Estimates, from a fitted model

Columns: ML-estimated Debye temperature θ_D [K]; ML-estimated volume per atom [Å³]; ML-estimated enthalpy of formation [eV/atom]; ML-estimated thermal conductivity [W/(m K)]
Y6FeGeTe3S9, 274, 23.8, -1.75, 1.0
TaAu2C2, 265, 13.42, 0.10, 15
Cs2Se, 114, 44.1, -1.32, 0.78
Ca4Au4Ge3, 232, 21.7, -0.67, 18
BaAl2Se4, 226, 28.5, -1.56, 1.4
GdCu5.01Ga6.99, 335, 15.15, -0.30, 26
Cl4HgLi2, 179, 22.1, -1.54, 0.75
SrGaO, 319, 19.09, -1.96, 9
Ta0.94W0.06Se2 (R3m), 203, 21.6, -0.88, 4.5
V0.72Nb0.28, 325, 15.09, -0.07, 15
TaHgO2, 212, 14.76, -1.99, 14
Ba4Rh3O10, 305, 15.07, -2.02, 1.5
Tl2CrSe4, 132, 27.5, -0.40, 0.57
CeWSi3, 330, 17.65, -0.57, 4.6
LaGaAsS0.9F0.1, 270, 23.2, -1.55, 2.1
HgInCuSe3, 182, 25.6, -0.41, 1.0
Sc0.81Al3Y0.19, 551, 17.83, -0.47, 58
Mn2.95Sn1.05, 289, 15.87, -0.06, 3.7
Ba0.42K0.58SbO3, 488, 14.25, -2.10, 3.6
Nb5Mo2Ge, 399, 16.81, -0.23, 14
Nb20.4Ru5.7Ge3.51In0.39, 399, 16.69, -0.32, 12
La2Fe2Si2O, 330, 18.08, -1.27, 2.5
YbPPd2 (Fm-3m), 209, 16.25, -1.07, 10
YBr2Ni9, 333, 14.16, -0.39, 18